| formula | theory | remark | estimated Tauc optical gap [eV] |
|---|---|---|---|
| Si–Al–B–La–O–N glass (30.65 at.% Si, 3.45 at.% Al, 3.45 at.% B, 0.77 at.% La, 39.48 at.% O and 22.21 at.% N) | ML-r²SCAN with HSE06's shift | a learned potential made the glass; this method failed a lab check | 5.40 |
| GeAsTe glass (atomic ratio Ge:As:Te = 10:75:15) | ML-r²SCAN with HSE06's shift | a learned potential made the glass; this method failed a lab check | 0.70 |